Machine-learning estimates, not calculations

Pm-3m Ba3SnO(100) on P63/mmc Re(0001); estimated r2SCAN+rVV10; separation work 2.19 J/m2
Fm-3m Cu(110) on P3_221 SiO2(01-11); estimated r2SCAN+rVV10 (remark: this method failed a lab check: work of separation); separation work 1.46 J/m2
Fm-3m Au(111) on I4/mmm WSi2(101); estimated r2SCAN+rVV10; separation work 2.35 J/m2
Fd-3m CoAl2O4(111) on Pnma LaGaO3(110); estimated r2SCAN+rVV10; separation work 2.8 J/m2
In(101) on Ti2N(110) (anti-rutile structure); estimated r2SCAN+rVV10 (remark: this method has passed no lab check, and failed one on pairs that react); ideal work of separation (W_sep) 2.73 J/m2
P4/nmm PbBrF(001) on Fm-3m PbS(100); estimated r2SCAN+rVV10; separation work 0.38 J/m2
Na(110) on NbB(111) (CrB structure); estimated r2SCAN+rVV10 (remark: this method has passed no lab check, and failed one on pairs that react); ideal work of separation (W_sep) 1.32 J/m2
Pm-3m PrCd(100) on Pm-3m Ca3SnO(110); estimated r2SCAN+rVV10 (remark: this method failed a lab check: work of separation); separation work 1.32 J/m2
Pm-3m YPt3(110) on Pnma LaScO3(001); estimated r2SCAN+rVV10 (remark: this method failed a lab check: work of separation); separation work 2.19 J/m2
Fm-3m Th(111) on Pnma LaYO3(100); estimated r2SCAN+rVV10 (remark: this method failed a lab check: work of separation); separation work 1.52 J/m2
Fm-3m Au(100) on I-42m Cu2ZnSiTe4(001); estimated r2SCAN+rVV10 (remark: this method failed a lab check: work of separation); separation work 1.26 J/m2
P4mm PbTiO3(210) on Fm-3m KCl(110); estimated r2SCAN+rVV10; separation work 0.68 J/m2
Fm-3m VN(100) on Pbcn Mo2C(101); estimated r2SCAN+rVV10; separation work 3.27 J/m2
Im-3m Cr(110) on Pm-3m TiRe(110); estimated r2SCAN+rVV10; separation work 5.23 J/m2
P63/mmc WB2(0001) on Fm-3m NiSi2(111); estimated r2SCAN+rVV10; separation work 3.94 J/m2
P4/mmm TiAlN2(001) [rock salt (100)] on Fm-3m NbN(100); estimated r2SCAN+rVV10; separation work 1.58 J/m2
P-3m1 MgI2(01-11) on Fm-3m NaF(100); estimated r2SCAN+rVV10; separation work 0.35 J/m2
P4mm BaTiO3(110) on Pm-3m PbTiO3(110); estimated r2SCAN+rVV10; separation work 2.83 J/m2
Na(110) deposited on shcherbinaite-type V2O5(001); estimated r2SCAN+rVV10 (remark: this method failed a lab check: a work of adhesion's change between two substrates); ideal work of separation (W_sep) 2.12 J/m2
R-3m CdCl2(0001) on Pnma SrY2O4(001); estimated r2SCAN+rVV10; separation work 0.59 J/m2
Fm-3m PbSe(111) on Pnma LaAsTe(001); estimated r2SCAN+rVV10; separation work 1.27 J/m2
Fm-3m HgF2(111) on I4/mmm Sr3Ti2O7(001); estimated r2SCAN+rVV10; separation work 0.95 J/m2
Cmcm Zr3AlN(001) on Fdd2 Y3Ge5(011); estimated r2SCAN+rVV10; separation work 2.5 J/m2
P3121 BaZnO2(0001) on Pm-3m CsCl(110); estimated r2SCAN+rVV10; separation work 0.5 J/m2
Im-3m Na(110) on P63/mmc Ti2AlN(10-10); estimated r2SCAN+rVV10; separation work 0.78 J/m2
Fm-3m Al(111) on P4/mcc TaTe4(110); estimated r2SCAN+rVV10; separation work 0.73 J/m2
R-3m Bi(01-12) on Cmc2_1 BaMgF4(010); estimated r2SCAN+rVV10 (remark: this method failed a lab check: work of separation); separation work 0.22 J/m2
Fd-3m LiGa(111) on P6_3/mmc Ti2AlN(0001); estimated r2SCAN+rVV10; separation work 2.49 J/m2
I4_1/a BaWO4(001) on Fm-3m Ba2MgWO6(100); estimated r2SCAN+rVV10; separation work 1.16 J/m2
Fd-3m LaPt2(110) on P4/nmm TaMoN(001); estimated r2SCAN+rVV10; separation work 1.99 J/m2
In(101) on LiYF4(101) (scheelite structure); estimated r2SCAN+rVV10 (remark: this method failed a lab check: a work of adhesion's change between two substrates); ideal work of separation (W_sep) 0.29 J/m2
Ru(0001) deposited on FeB-type ZrSi(210); estimated r2SCAN+rVV10 (remark: this method has passed no lab check, and failed one on pairs that react); ideal work of separation (W_sep) 4.05 J/m2